Rough figures, taken from calculations and perturbed at random

Within approximate HSE06, one B atom in place of a host Ga atom with the V_Ga defect as its nearest neighbour in wurtzite GaN in P63mc (remark: B_Ga–v_Ga can rearrange into a lower defect) is found to have an energy of the +1/0 transition above the valence band top of 0.64 eV. Within approximate HSE06, the C_O-Sr_Hf complex in baddeleyite-type HfO2 (remark: the host may rearrange around C_O–Sr_Hf(+1)) is found to have a thermodynamic charge transition level (+2/+1) from the valence band of 2.78 eV. A vacant Si site next to a H_i interstitial in 3C-SiC in F-43m was studied in approximate HSE06 (remark: v_Si–H_i can rearrange into a lower defect; v_Si can rearrange into a lower defect), where its energy lowering upon pairing, v_Si(0) + H_i(-1) → v_Si–H_i(-1) equals 4.21 eV. Within approximate HSE06, the nearest-neighbour pair of substitutional Ga on the Zr site and N substituting for O in monoclinic ZrO2 is found to have a binding energy (positive if they attract) (between neutral defects) of 2.12 eV. Within approximate HSE06, the first-neighbour pair formed by the Hf vacancy and Si on the Hf sublattice in Hf0.5Zr0.5O2 in hafnia's polar orthorhombic form, with Hf and Zr in alternate (001) planes (remark: the host may rearrange around Si_Hf–v_Hf(0); v_Hf(0) can rearrange into a lower defect; the host may rearrange around v_Hf(0); v_Hf can rearrange into a lower defect) is found to have a complex binding energy, Si_Hf(0) + v_Hf(0) → Si_Hf–v_Hf(0) of 1.12 eV. Within approximate HSE06, Au on the Si sublattice adjacent to Al on the Si sublattice in diamond cubic Si is found to have an energy released by the reaction Al_Si(-1) + Au_Si(+1) → Al_Si–Au_Si(0) of 1.52 eV. Hf on Si's site next to Si on N's site in beta-Si3N4 in P63/m was studied in approximate HSE06, where its -1/-2 level, VBM-referenced equals 4.92 eV.